Surrogate-model predictions

3C-SiC in F-43m, Ge on Si's site next to Sc on C's site by ML-HSE (remark: shallow levels aren't counted) -> E(+/0) - E_VBM 1.17 eV
β-trisilicon tetranitride in P63/m, No. 176, C at the Si position next to Sn at the Si position (CSi–SnSi) by ML-HSE -> binding energy Eb (Fermi level in the middle of the gap, positive if bound) 0.45 eV